| Compound | Space group | Case | Functional | Remark | Defect formation energy of the +1 charge state for EF at the valence band edge [eV] |
|---|---|---|---|---|---|
| orthorhombic Zn3Cu2Ni4Sn3S12 | Pmm2 | antisite zinc on the copper sublattice (Zn_Cu), in the growth that favours it most | ML-r2SCAN with HSE06 band edges | further charges may be stable | -0.37 |
| triclinic Ba3CaSb2O9 | P1 | tin-for-calcium substitution (Sn_Ca), in the growth that favours it most | ML-r2SCAN with HSE06 band edges | further charges may be stable | -1.62 |